Properties predicted by machine learning (not calculations):

1. MgS<sub>1−x</sub>Se<sub>x</sub> (x = 0.625)/In<sub>0.125</sub>Ga<sub>0.875</sub>As<sub>0.125</sub>Sb<sub>0.875</sub> heterojunction, strained to In<sub>0.75</sub>Al<sub>0.25</sub>P (001): ML-HSE06 + SOC (remark: this method failed a lab check) VBO (MgS<sub>0.375</sub>Se<sub>0.625</sub> relative to In<sub>0.125</sub>Ga<sub>0.875</sub>As<sub>0.125</sub>Sb<sub>0.875</sub>) -2.49 eV
2. MgS0.5625Se0.4375/Cd0.25Mg0.75Se on GaSb(001): ML-HSE06 + SOC (remark: this method failed a lab check) VBO (MgS<sub>0.5625</sub>Se<sub>0.4375</sub> relative to Cd<sub>0.25</sub>Mg<sub>0.75</sub>Se) -0.36 eV
3. Si<sub>1−x</sub>Ge<sub>x</sub> (x = 0.5)/Si<sub>1−x</sub>Ge<sub>x</sub> (x = 0.21875) heterojunction, strained to GaAs<sub>0.8125</sub>Sb<sub>0.1875</sub> (001): ML-HSE06 + SOC (remark: this method failed a lab check) VBO (Si<sub>0.5</sub>Ge<sub>0.5</sub> relative to Si<sub>0.78125</sub>Ge<sub>0.21875</sub>) 0.14 eV
4. In<sub>0.1875</sub>Ga<sub>0.8125</sub>As<sub>0.6875</sub>Sb<sub>0.3125</sub>/InP heterojunction, strained to InP (001): ML-HSE06 + SOC (remark: this method failed a lab check) VBO (In<sub>0.1875</sub>Ga<sub>0.8125</sub>As<sub>0.6875</sub>Sb<sub>0.3125</sub> relative to InP) 0.75 eV
5. InAs<sub>0.1875</sub>P<sub>0.6875</sub>Sb<sub>0.125</sub>/Al<sub>x</sub>Ga<sub>1−x</sub>Sb (x = 0.75) heterojunction, strained to GaSb (001): ML-HSE06 + SOC (remark: this method failed a lab check) VBO (InAs<sub>0.1875</sub>P<sub>0.6875</sub>Sb<sub>0.125</sub> relative to Al<sub>0.75</sub>Ga<sub>0.25</sub>Sb) -0.32 eV
6. ZnO/In<sub>x</sub>Al<sub>1−x</sub>N (x = 0.125) heterojunction, strained to GaN (0001): ML-HSE06 + SOC (remark: this method failed a lab check) VBO (ZnO relative to In<sub>0.125</sub>Al<sub>0.875</sub>N) 0.52 eV
7. In0.3125Ga0.6875Sb/In0.625Al0.125Ga0.25As on GaSb(001): ML-HSE06 + SOC (remark: this method failed a lab check) VBO (In<sub>0.3125</sub>Ga<sub>0.6875</sub>Sb relative to In<sub>0.625</sub>Al<sub>0.125</sub>Ga<sub>0.25</sub>As) 0.63 eV
8. In0.5Ga0.5As0.5625P0.4375/Al0.9375Ga0.0625As on In0.4375Al0.5625As(001): ML-HSE06 + SOC (remark: this method failed a lab check) VBO (In<sub>0.5</sub>Ga<sub>0.5</sub>As<sub>0.5625</sub>P<sub>0.4375</sub> relative to Al<sub>0.9375</sub>Ga<sub>0.0625</sub>As) 0.25 eV
9. Si/In<sub>0.1875</sub>Al<sub>0.3125</sub>Ga<sub>0.5</sub>As heterojunction, strained to InP (001): ML-HSE06 + SOC (remark: this method failed a lab check) VBO (Si relative to In<sub>0.1875</sub>Al<sub>0.3125</sub>Ga<sub>0.5</sub>As) 0.13 eV
10. In<sub>0.375</sub>Ga<sub>0.625</sub>As<sub>0.6875</sub>Sb<sub>0.3125</sub>/InP heterojunction, strained to InP (001): ML-HSE06 + SOC (remark: this method failed a lab check) VBO (In<sub>0.375</sub>Ga<sub>0.625</sub>As<sub>0.6875</sub>Sb<sub>0.3125</sub> relative to InP) 0.81 eV
11. In<sub>x</sub>Ga<sub>1−x</sub>As (x = 0.875)/In<sub>x</sub>Ga<sub>1−x</sub>Sb (x = 0.0625) heterojunction, strained to InAs<sub>0.6875</sub>P<sub>0.3125</sub> (001): ML-HSE06 + SOC (remark: this method failed a lab check) VBO (In<sub>0.875</sub>Ga<sub>0.125</sub>As relative to In<sub>0.0625</sub>Ga<sub>0.9375</sub>Sb) -0.69 eV
12. In<sub>0.9375</sub>Ga<sub>0.0625</sub>As<sub>0.9375</sub>P<sub>0.0625</sub>/In<sub>0.25</sub>Ga<sub>0.75</sub>As<sub>0.75</sub>Sb<sub>0.25</sub> heterojunction, strained to InP (001): ML-HSE06 + SOC (remark: this method failed a lab check) VBO (In<sub>0.9375</sub>Ga<sub>0.0625</sub>As<sub>0.9375</sub>P<sub>0.0625</sub> relative to In<sub>0.25</sub>Ga<sub>0.75</sub>As<sub>0.75</sub>Sb<sub>0.25</sub>) -0.16 eV
13. In<sub>x</sub>Ga<sub>1−x</sub>P (x = 0.375)/Al<sub>x</sub>Ga<sub>1−x</sub>P (x = 0.625) heterojunction, strained to ZnSe (001): ML-HSE06 + SOC (remark: this method failed a lab check) VBO (In<sub>0.375</sub>Ga<sub>0.625</sub>P relative to Al<sub>0.625</sub>Ga<sub>0.375</sub>P) 0.23 eV
14. MgS<sub>0.6875</sub>Se<sub>0.1875</sub>Te<sub>0.125</sub>/GaSb heterojunction, strained to GaAs (001): ML-HSE06 + SOC (remark: this method failed a lab check) VBO (MgS<sub>0.6875</sub>Se<sub>0.1875</sub>Te<sub>0.125</sub> relative to GaSb) -2.47 eV
15. Hg<sub>x</sub>Mg<sub>1−x</sub>Se (x = 0.4375)/In<sub>0.1875</sub>Al<sub>0.8125</sub>As<sub>0.25</sub>Sb<sub>0.75</sub> heterojunction, strained to InAs (001): ML-HSE06 + SOC (remark: this method failed a lab check) VBO (Hg<sub>0.4375</sub>Mg<sub>0.5625</sub>Se relative to In<sub>0.1875</sub>Al<sub>0.8125</sub>As<sub>0.25</sub>Sb<sub>0.75</sub>) -1.12 eV
16. In<sub>x</sub>Ga<sub>1−x</sub>Sb (x = 0.625)/Al<sub>x</sub>Ga<sub>1−x</sub>As (x = 0.4375) heterojunction, strained to InAs<sub>0.4375</sub>Sb<sub>0.5625</sub> (001): ML-HSE06 + SOC (remark: this method failed a lab check) VBO (In<sub>0.625</sub>Ga<sub>0.375</sub>Sb relative to Al<sub>0.4375</sub>Ga<sub>0.5625</sub>As) 0.29 eV
17. In<sub>0.375</sub>Al<sub>0.1875</sub>Ga<sub>0.4375</sub>As/InAs heterojunction, strained to InAs<sub>0.75</sub>Sb<sub>0.25</sub> (001): ML-HSE06 + SOC (remark: this method failed a lab check) VBO (In<sub>0.375</sub>Al<sub>0.1875</sub>Ga<sub>0.4375</sub>As relative to InAs) 0.15 eV
18. Mg<sub>x</sub>Zn<sub>1−x</sub>O (x = 0.0625)/Al<sub>x</sub>Ga<sub>1−x</sub>N (x = 0.625) heterojunction, strained to ZnO (0001): ML-HSE06 + SOC (remark: this method failed a lab check) VBO (Mg<sub>0.0625</sub>Zn<sub>0.9375</sub>O relative to Al<sub>0.625</sub>Ga<sub>0.375</sub>N) 0.29 eV
19. Zn<sub>x</sub>Cd<sub>1−x</sub>Se (x = 0.625)/Hg<sub>0.1875</sub>Cd<sub>0.6875</sub>Mg<sub>0.125</sub>S<sub>0.875</sub>Se<sub>0.125</sub> heterojunction, strained to Zn<sub>0.0625</sub>Cd<sub>0.5625</sub>Mg<sub>0.375</sub>Se (001): ML-HSE06 + SOC (remark: this method failed a lab check) VBO (Zn<sub>0.625</sub>Cd<sub>0.375</sub>Se relative to Hg<sub>0.1875</sub>Cd<sub>0.6875</sub>Mg<sub>0.125</sub>S<sub>0.875</sub>Se<sub>0.125</sub>) 0.41 eV
20. In<sub>x</sub>Ga<sub>1−x</sub>Sb (x = 0.1875)/AlAs<sub>1−x</sub>Sb<sub>x</sub> (x = 0.9375) heterojunction, strained to CdTe (001): ML-HSE06 + SOC (remark: this method failed a lab check) VBO (In<sub>0.1875</sub>Ga<sub>0.8125</sub>Sb relative to AlAs<sub>0.0625</sub>Sb<sub>0.9375</sub>) 0.43 eV
21. AlP0.5625Sb0.4375/Al0.8125Ga0.1875As on GaAs(001): ML-HSE06 + SOC (remark: this method failed a lab check) VBO (AlP<sub>0.5625</sub>Sb<sub>0.4375</sub> relative to Al<sub>0.8125</sub>Ga<sub>0.1875</sub>As) 0.48 eV
22. In<sub>0.25</sub>Ga<sub>0.75</sub>As<sub>0.6875</sub>Sb<sub>0.3125</sub>/InSb heterojunction, strained to In<sub>0.25</sub>Ga<sub>0.75</sub>As (001): ML-HSE06 + SOC (remark: this method failed a lab check) VBO (In<sub>0.25</sub>Ga<sub>0.75</sub>As<sub>0.6875</sub>Sb<sub>0.3125</sub> relative to InSb) -0.84 eV
23. ZnS<sub>1−x</sub>Te<sub>x</sub> (x = 0.75)/CdS heterojunction, strained to InP (110): ML-HSE06 + SOC (remark: this method failed a lab check) VBO (ZnS<sub>0.25</sub>Te<sub>0.75</sub> relative to CdS) 1.25 eV
24. Al<sub>x</sub>Ga<sub>1−x</sub>As (x = 0.625)/In<sub>x</sub>Ga<sub>1−x</sub>P (x = 0.25) heterojunction, strained to GaAs (001): ML-HSE06 + SOC (remark: this method failed a lab check) VBO (Al<sub>0.625</sub>Ga<sub>0.375</sub>As relative to In<sub>0.25</sub>Ga<sub>0.75</sub>P) 0.04 eV
25. AlSb/In<sub>0.375</sub>Al<sub>0.625</sub>As<sub>0.6875</sub>P<sub>0.3125</sub> heterojunction, strained to InP (001): ML-HSE06 + SOC (remark: this method failed a lab check) VBO (AlSb relative to In<sub>0.375</sub>Al<sub>0.625</sub>As<sub>0.6875</sub>P<sub>0.3125</sub>) 0.81 eV
26. In<sub>x</sub>Ga<sub>1−x</sub>P (x = 0.4375)/In<sub>x</sub>Ga<sub>1−x</sub>Sb (x = 0.125) heterojunction, strained to GaSb (001): ML-HSE06 + SOC (remark: this method failed a lab check) VBO (In<sub>0.4375</sub>Ga<sub>0.5625</sub>P relative to In<sub>0.125</sub>Ga<sub>0.875</sub>Sb) -0.64 eV
27. GaAs<sub>1−x</sub>Sb<sub>x</sub> (x = 0.25)/Zn<sub>x</sub>Cd<sub>1−x</sub>S (x = 0.375) heterojunction, strained to GaAs (001): ML-HSE06 + SOC (remark: this method failed a lab check) VBO (GaAs<sub>0.75</sub>Sb<sub>0.25</sub> relative to Zn<sub>0.375</sub>Cd<sub>0.625</sub>S) 1.82 eV
28. GaSb/In<sub>x</sub>Al<sub>1−x</sub>As (x = 0.4375) heterojunction, strained to InP (001): ML-HSE06 + SOC (remark: this method failed a lab check) VBO (GaSb relative to In<sub>0.4375</sub>Al<sub>0.5625</sub>As) 1.17 eV
29. GaAs<sub>1−x</sub>P<sub>x</sub> (x = 0.9375)/GaP heterojunction, strained to GaAs (001): ML-HSE06 + SOC (remark: this method failed a lab check) VBO (GaAs<sub>0.0625</sub>P<sub>0.9375</sub> relative to GaP) 0.02 eV
30. In<sub>0.0625</sub>Al<sub>0.0625</sub>Ga<sub>0.875</sub>N/Al<sub>x</sub>Ga<sub>1−x</sub>N (x = 0.625) heterojunction, strained to AlN (0001): ML-HSE06 + SOC (remark: this method failed a lab check) VBO (In<sub>0.0625</sub>Al<sub>0.0625</sub>Ga<sub>0.875</sub>N relative to Al<sub>0.625</sub>Ga<sub>0.375</sub>N) 0.65 eV
31. In0.4375Ga0.5625Sb/Cd0.75Mg0.25S on InP(110): ML-HSE06 + SOC (remark: this method failed a lab check) VBO (In<sub>0.4375</sub>Ga<sub>0.5625</sub>Sb relative to Cd<sub>0.75</sub>Mg<sub>0.25</sub>S) 2.54 eV
32. GaN/In<sub>0.25</sub>Al<sub>0.6875</sub>Ga<sub>0.0625</sub>N heterojunction, strained to ZnO (10−10): ML-HSE06 + SOC (remark: this method failed a lab check) VBO (GaN relative to In<sub>0.25</sub>Al<sub>0.6875</sub>Ga<sub>0.0625</sub>N) 0.20 eV